# Approximate values from a learned model for real and hypothetical materials

With ML-r²SCAN+D3, we obtain for a-AlGeSeS (atomic ratio Al:Ge:Se:S = 17:34:46:3) (remark: a learned potential made the glass) a form. energy of -0.4 eV/atom.
Calculations on a-GaGeSbSeS (atomic ratio Ga:Ge:Sb:Se:S = 21:21:22:8:28) with ML-r²SCAN+D3 (remark: a learned potential made the glass) yield a form. energy of -0.2 eV/atom.
Calculations on a-Ta–Si–Y–O–N (19.2 at.% Ta, 9.6 at.% Si, 6.8 at.% Y, 38.7 at.% O and 25.8 at.% N) with ML-r²SCAN (remark: a learned potential made the glass) yield a form. energy of -2.3 eV/atom.
Calculations on a-GeSiTeSe (atomic ratio Ge:Si:Te:Se = 20:4:69:7) with ML-r²SCAN+D3 (remark: a learned potential made the glass) yield a form. energy of 0.0 eV/atom.
With ML-r²SCAN, we obtain for amorphous Si72Mg19Ti9 oxynitride with 31% N (remark: a learned potential made the glass) a form. energy of -2.3 eV/atom.
Calculations on a-GaGeAsTe (atomic ratio Ga:Ge:As:Te = 22:44:6:28) with ML-r²SCAN+D3 (remark: a learned potential made the glass) yield a form. energy of -0.1 eV/atom.
Calculations on amorphous Si46Y38Mg16 oxide with ML-r²SCAN (remark: a learned potential made the glass) yield a form. energy of -3.3 eV/atom.
Calculations on amorphous Se74Mg15La11 oxynitride with 23% N with ML-r²SCAN (remark: a learned potential made the glass) yield a form. energy of -1.6 eV/atom.
Calculations on a-Si–Y–Sc–Ti–O–N (14.4 at.% Si, 11.4 at.% Y, 8.7 at.% Sc, 3.4 at.% Ti, 54.6 at.% O and 7.4 at.% N) with ML-r²SCAN (remark: a learned potential made the glass) yield a form. energy of -3.1 eV/atom.
With ML-r²SCAN, we obtain for amorphous Si64Ti36 oxynitride with 39% N (remark: a learned potential made the glass) a form. energy of -2.1 eV/atom.
Calculations on amorphous Ge37Se34Te29 with ML-r²SCAN+D3 (remark: a learned potential made the glass) yield a form. energy of -0.1 eV/atom.
With ML-r²SCAN, we obtain for a-Mg₁₅.₆Si₁₄.₄Ti₆.₆Y₂.₃O₆₁.₁ (remark: a learned potential made the glass) a form. energy of -3.0 eV/atom.